Surrogate-model predictions

Task: estimate the surrogate r2SCAN+rVV10 result for Fm-3m LiI(111) on P42/mnm GeO2(100).
Answer: work of separation per unit area 0.5 J m⁻²

Q: What does surrogate r2SCAN+rVV10 give for cubic KBr(100) with an orthorhombic HfSi(210) overlayer (remark: this method failed a lab check: work of separation)?
A: The work of separation per unit area is 0.4 J m⁻².

Task: estimate the surrogate r2SCAN+rVV10 result for hexagonal ScB<sub>2</sub>(0001) with a tetragonal Zr<sub>2</sub>Ni(110) overlayer.
Answer: work of separation per unit area 7.4 J m⁻²

Q: What does surrogate r2SCAN+rVV10 give for tetragonal TiAl<sub>3</sub>(001) with a tetragonal Hf<sub>2</sub>Ge(211) overlayer?
A: The work of separation per unit area is 3.3 J m⁻².

Task: estimate the surrogate r2SCAN+rVV10 result for orthorhombic CaPtO<sub>3</sub>(010) with an orthorhombic CrB(111) overlayer (remark: this method failed a lab check: work of separation).
Answer: work of separation per unit area 2.3 J m⁻²

Q: What does surrogate r2SCAN+rVV10 give for tetragonal FePt(001) with a cubic Cu<sub>15</sub>Si<sub>4</sub>(100) overlayer?
A: The work of separation per unit area is 4.3 J m⁻².

Q: What does surrogate r2SCAN+rVV10 give for orthorhombic Ca<sub>2</sub>GeO<sub>4</sub>(010) with a cubic AlP(100) overlayer?
A: The work of separation per unit area is 1.8 J m⁻².

Task: estimate the surrogate r2SCAN+rVV10 result for hexagonal Zr(10-11) with an orthorhombic Nb<sub>3</sub>B<sub>4</sub>(101) overlayer.
Answer: work of separation per unit area 4.7 J m⁻²

Q: What does surrogate r2SCAN+rVV10 give for hexagonal CrSi<sub>2</sub>(10-10) with a tetragonal CdZnTe<sub>2</sub>(112) [zincblende (110)] overlayer?
A: The work of separation per unit area is 1.5 J m⁻².

Q: What does surrogate r2SCAN+rVV10 give for Pm-3m TiRe(111) on F-43m GaP(111)B (remark: this method failed a lab check: work of separation)?
A: The work of separation per unit area is 4.4 J m⁻².

Task: estimate the surrogate r2SCAN+rVV10 result for cubic Yb(111) with an orthorhombic Ni<sub>2</sub>Si(001) overlayer.
Answer: work of separation per unit area 2.9 J m⁻²

Q: What does surrogate r2SCAN+rVV10 give for TiO<sub>2</sub>(110) [P4<sub>2</sub>/mnm] with a hexagonal MgMoN<sub>2</sub>(0001) overlayer?
A: The work of separation per unit area is 2.2 J m⁻².